# A fitted model's guesses for real and hypothetical materials

ML-r2SCANh gives Sr2GdSbO6 (space group R-3) a clamped-ion dielectric permittivity ε(∞) of 3.63.
ML-r2SCAN meta-GGA gives Na2(SH)I (space group R32) an ε_∞ (r2SCAN) of 2.93.
ML-r2SCAN and r2SCAN+rVV10 gives Ca3Si7TeO20 (space group R-3) a clamped-ion dielectric permittivity ε(∞) of 2.99.
ML-HSE06, on the structure from r2SCAN predicts that Sc6TeO12 (space group R-3) has a clamped-ion dielectric permittivity ε(∞) of 4.02.
ML-r2SCAN meta-GGA gives ScMo2Co3Ge3 (scandium molybdenum cobalt germanide) (space group Imm2) a clamped-ion dielectric permittivity ε(∞) of 23.8.
ML-PBE0 predicts that Y4Hf3O12 (yttrium hafnium oxide) (space group C2) has a clamped-ion dielectric permittivity ε(∞) of 3.79.
ML-HSE06 hybrid DFT predicts that Ag2MnAs2S6 (space group C2/c) has a clamped-ion dielectric permittivity ε(∞) of 6.89.
ML-r2SCAN meta-GGA predicts that KLi4HoZn2P2S3 (space group P2_1/c) has a clamped-ion dielectric permittivity ε(∞) of 5.97.